Estimated by a model fitted to DFT

Crystal  Method  Remark  Work of separation W_sep [J/m^2]
PdCoO2(01-12) grown on Ba2BiSbO6(10-14)  surrogate r²SCAN+rVV10  this method failed a lab check: work of separation  1.17
P6/mmm YSi2(10-11) on C2/m Gd3BiO3(20-1)  surrogate r²SCAN+rVV10  this method failed a lab check: work of separation  1.46
Fe(100) grown on Zn2PN3(100)  surrogate r²SCAN+rVV10  this method failed a lab check: work of separation  1.65
Y2C3(100) grown on TiAlN2(110) [rock salt (100)]  surrogate r²SCAN+rVV10  -  1.38
ScGe2(021) grown on TmMg(100)  surrogate r²SCAN+rVV10  -  2.91
ZrTe3(001) grown on GaSb(100)  surrogate r²SCAN+rVV10  this method failed a lab check: work of separation  0.39
CuAl(11-2) grown on AlF3(11-20)  surrogate r²SCAN+rVV10  this method failed a lab check: work of separation  0.47
RuAl(100) grown on Ti5Se4(100)  surrogate r²SCAN+rVV10  -  3.73
YGe(010) grown on Pt2Te3(0001)  surrogate r²SCAN+rVV10  -  1.26
Nb2GaC(0001) grown on ilmenite-type CaSnO3(10-14)  surrogate r²SCAN+rVV10  this method failed a lab check: work of separation  2.61
TaNi3(010) grown on PtCoO2(11-20)  surrogate r²SCAN+rVV10  -  3.6
Pm-3m TiIr3(100) on Pnma LaGaO3(100)  surrogate r²SCAN+rVV10  this method failed a lab check: work of separation  2.43